Surrogate-model predictions

ML-r2SCAN+rVV10 predicts that Fm-3m Al(100) on Pm-3m ScPt3(110) has an ideal work of separation of 4.91 J/m².
ML-r2SCAN+rVV10 gives hexagonal YB2 (10-10) deposited on cubic HfC (100) an ideal work of separation of 5 J/m².
ML-r2SCAN+rVV10 gives Im-3m Nb(111) on R-3m RbLuSe2(10-14) (remark: this method failed a lab check: work of separation) an ideal work of separation of 1.25 J/m².
ML-r2SCAN+rVV10 predicts that C-terminated Ti3AlC (111) (antiperovskite structure) covered by NiAl (110) (remark: this method has passed no lab check, and failed one on pairs that react) has an ideal work of separation of 3.67 J/m².
ML-r2SCAN+rVV10 predicts that Pm-3m VTc(100) on Pm-3m PdCu3(100) has an ideal work of separation of 4.2 J/m².
ML-r2SCAN+rVV10 gives cubic GaSb (110) deposited on cubic TiPtGe (100) an ideal work of separation of 1.53 J/m².
ML-r2SCAN+rVV10 predicts that cubic PtSn2 (110) deposited on orthorhombic CoB (210) has an ideal work of separation of 2.2 J/m².
ML-r2SCAN+rVV10 predicts that Fd-3m PrPt2(111) on Fm-3m PbTe(100) (remark: this method failed a lab check: work of separation) has an ideal work of separation of 1.76 J/m².
ML-r2SCAN+rVV10 gives tetragonal CuInSe2 (110) deposited on cubic NaBr (110) an ideal work of separation of 0.56 J/m².
ML-r2SCAN+rVV10 predicts that tetragonal FePt (101) deposited on hexagonal BaNiO3 (11-20) (remark: this method failed a lab check: work of separation) has an ideal work of separation of 1.53 J/m².
ML-r2SCAN+rVV10 predicts that CsCl-type NdCd (110) deposited on cubic Cu3NbS4 (110) (remark: this method failed a lab check: work of separation) has an ideal work of separation of 1.75 J/m².
ML-r2SCAN+rVV10 predicts that hexagonal TaSi2 (10-10) deposited on trigonal SiO2 (01-11) (remark: this method failed a lab check: work of separation) has an ideal work of separation of 2.33 J/m².
ML-r2SCAN+rVV10 predicts that hexagonal C (0001) deposited on M'-GdTaO4 (010) (remark: this method failed a lab check: work of separation) has an ideal work of separation of 0.25 J/m².
ML-r2SCAN+rVV10 predicts that MAX-phase Ti2GaN (0001) deposited on SnSe (010) (Cmcm) (remark: this method failed a lab check: work of separation) has an ideal work of separation of 2.93 J/m².
ML-r2SCAN+rVV10 predicts that P-3m1 TiSe2(0001) on R-3 Mo3Te4(10-11) has an ideal work of separation of 0.29 J/m².
ML-r2SCAN+rVV10 predicts that α-AlAsO4 (0001) deposited on trigonal HfS2 (0001) has an ideal work of separation of 0.28 J/m².
ML-r2SCAN+rVV10 gives cubic VN (100) deposited on cubic ZrMo2 (111) an ideal work of separation of 3.41 J/m².
ML-r2SCAN+rVV10 predicts that tetragonal Ta2B (101) deposited on δ-ZnCl2 (100) (remark: this method failed a lab check: work of separation) has an ideal work of separation of 2 J/m².
ML-r2SCAN+rVV10 gives L10 MnPt (110) deposited on antifluorite Na2O (110) (remark: this method failed a lab check: work of separation) an ideal work of separation of 1.88 J/m².
ML-r2SCAN+rVV10 gives B-terminated TiB2 (0001) (aluminium diboride structure) covered by Al3Sc (111) (remark: this method has passed no lab check, and failed one on pairs that react) an ideal work of separation of 3.86 J/m².
ML-r2SCAN+rVV10 predicts that R-3m NaHF2(01-12) on Pnma PbBr2(001) has an ideal work of separation of 0.28 J/m².
ML-r2SCAN+rVV10 gives tetragonal Ti5Se4 (100) deposited on chalcopyrite AgAlTe2 (101) (remark: this method failed a lab check: work of separation) an ideal work of separation of 0.45 J/m².
ML-r2SCAN+rVV10 gives P63/mmc C(0001) on P63mc KSnAs(10-10) (remark: this method failed a lab check: work of separation) an ideal work of separation of 0.34 J/m².
ML-r2SCAN+rVV10 predicts that rhombohedral CuGaO2 (01-12) deposited on tetragonal BaTiO3 (100) has an ideal work of separation of 0.87 J/m².
ML-r2SCAN+rVV10 predicts that cubic VN (100) deposited on cubic BaMoO3 (110) has an ideal work of separation of 1.23 J/m².
ML-r2SCAN+rVV10 predicts that D022 NbGa3 (101) deposited on chalcopyrite AgGaTe2 (110) (remark: this method failed a lab check: work of separation) has an ideal work of separation of 1.54 J/m².
ML-r2SCAN+rVV10 predicts that tetragonal CuAu (001) deposited on antifluorite Ir2P (100) has an ideal work of separation of 4.29 J/m².
ML-r2SCAN+rVV10 predicts that antifluorite Rh2P (100) deposited on rhombohedral LiPb (10-11) has an ideal work of separation of 2.73 J/m².
ML-r2SCAN+rVV10 gives WC-type MoP (10-10) deposited on aragonite-type LaBO3 (101) (remark: this method failed a lab check: work of separation) an ideal work of separation of 0.66 J/m².
ML-r2SCAN+rVV10 gives TaN (11-20) (P-6m2) deposited on cubic InP (110) (remark: this method failed a lab check: work of separation) an ideal work of separation of 1.76 J/m².
ML-r2SCAN+rVV10 gives hexagonal WC (10-11) deposited on cubic LaPd3 (100) an ideal work of separation of 3.7 J/m².
ML-r2SCAN+rVV10 predicts that cubic BaNbO3 (111) deposited on cubic SrMg (111) has an ideal work of separation of 2.06 J/m².